Machine-learning estimates for real and hypothetical materials (not simulated directly):

We ran ML-r²SCAN+rVV10 on C6H4CaN6O8Pb2 (C2/c) and found that its hole mass is 6 m_e. When K$_2$BeSiS$_4$ (P2/c, monoclinic) is calculated with ML-r²SCAN, the hole mass is 1.6 m_e. We ran ML-r²SCAN on Hf2TiSiO8 (I-4) and found that its hole mass is 3 m_e. When SnCd$_3$Br$_8$ (R-3m, rhombohedral) is calculated with ML-r²SCAN+rVV10, the hole mass is 1.7 m_e. We ran ML-r²SCAN+rVV10 on NiCu2Br6·6H2O (Immm) and found that its hole mass is 2.6 m_e. We ran ML-r²SCAN+U+rVV10 on CdS8O4F4·4H2O (P-1) and found that its hole mass is 8 m_e. When SrLaFeWO$_6$ (P2$_1$/m, monoclinic) is calculated with ML-r²SCAN+U, the hole mass is 4 m_e. When GaPOS$_3$ (P1, triclinic) is calculated with ML-r²SCAN, the hole mass is 1.5 m_e. We ran ML-r²SCAN+rVV10 on K$_2$Al$_4$GeSiAs$_2$ (P3m1, trigonal) and found that its hole mass is 0.5 m_e. We ran ML-r²SCAN on Dy4O4(BO3)Cl (P21/c) and found that its hole mass is 6 m_e. We ran ML-r²SCAN+U on K$_2$ThMoO$_6$ (I4/mmm, tetragonal) and found that its hole mass is 2.6 m_e. We ran ML-r²SCAN on BaZrSi3O9 (P-6c2) and found that its hole mass is 3.1 m_e.